{"formula": "DyAg5Al7 (100) surface", "sg": "#44", "xc": "ML-PBEsol", "surface energy per unit area [J m⁻²]": 1.1}
{"formula": "PuH2Cl6", "sg": "#15", "xc": "ML-HSE06", "estimated band gap [eV]": 2.5}